| compound | space group | method | average electron effective mass [m₀] |
|---|---|---|---|
| ordered Rb0.5Li0.5AcO2 | Cmcm, orthorhombic | ML-r²SCAN | 0.60 |
| Tc6Cs4S13 | C2/c, monoclinic | ML-r2SCAN+rVV10 | 5.2 |
| SnAg6Cl8 | Fm-3m, cubic | ML-r2SCAN+rVV10 | 0.39 |
| Li2EuSiSe4 | I-42m | ML-r²SCAN | 0.50 |
| Ba3V2O18As4 | P-1, triclinic | ML-r²SCAN | 15.7 |
| Mg3Cs2S4 | Ibam, orthorhombic | ML-r²SCAN | 0.33 |
| Ti2In2MnS6 | C2/m, monoclinic | ML-r²SCAN | 1.20 |
| ZnTeSe4 | Pnc2, orthorhombic | ML-r²SCAN | 0.51 |
| Rb2CaPaTe4 | P21 | ML-r2SCAN+rVV10 | 12.8 |
| PdSbPO6 | P-31c, trigonal | ML-r²SCAN | 8.6 |
| SrKCl3 | Pm-3m, cubic | ML-r²SCAN | 0.43 |
| Nd3Sr6N5O3 | P-1, triclinic | ML-r²SCAN | 0.45 |
| Sc5KS8 | C2/m, monoclinic | ML-r²SCAN | 1.07 |
| RbC4O4N3H2 | P-1, triclinic | ML-r²SCAN | 6.7 |
| Sb2O3 | P21/c, monoclinic | ML-r²SCAN | 1.04 |
| BiAgP2O7 | P21/c, monoclinic | ML-r²SCAN | 1.28 |
| Cs2MgIBrCl2 | I4mm | ML-r2SCAN+rVV10 | 0.39 |
| ordered Rb0.75Li0.25I | I-42m, tetragonal | ML-r2SCAN+rVV10 | 0.35 |
| ordered GeTe0.8S0.2 | Imm2, orthorhombic | ML-r2SCAN+rVV10 | 0.218 |
| LuNaSe2 | R-3m, rhombohedral | ML-r2SCAN+rVV10 | 0.47 |
| YRbTl2F6 | Fm-3m, cubic | ML-r²SCAN | 0.57 |
| U2RbO6 | Pn-3m, cubic | ML-r2SCAN+U | 8.8 |
| AgCaP | Cmcm, orthorhombic | ML-r2SCAN+rVV10 | 0.29 |
| C16H22N2O4W | P1, triclinic | ML-r2SCAN+rVV10 | 10.5 |